Machine-learning estimates (not calculations):

Crystal; Symmetry; System; Theory; Remark; Result
Rb4MnRu4(CN3)8·8H2O; P-1, triclinic; -; ML-r2SCAN+U+rVV10; -; shear modulus 10 GPa
Cs4HgS2; Pnma, orthorhombic; -; ML-r2SCAN and r2SCAN+rVV10; -; static dielectric constant 9
BiGa2N3; Pna2_1, orthorhombic; -; ML-r2SCAN+rVV10; -; mean lattice thermal conductivity with one isotope of each element at 300 K by the Boltzmann equation in r2SCAN 12 W/(m K)
CdCu2GeS2Se2; C2, monoclinic; F substituting for Se; ML-r2SCAN with HSE06 band edges; further charges may be stable; transition level above valence band (0/-1) 1.0 eV
K2O2Pb; I4/mmm, tetragonal; at T = 300 K; ML-r2SCAN; -; isotopically pure lattice thermal conductivity 2.0 W/(m K)
Ca2N/single-layer BiOI contact; -; -; ML-r2SCAN+rVV10; -; unrelaxed work of separation 1.4 J/m²
Al3Ba5Fe2Ge; P-6m2, hexagonal; -; ML-r2SCAN; -; shear modulus 15 GPa
CHfLuN (001); P4/mmm, tetragonal; -; ML-r2SCAN; -; work function 3.3 eV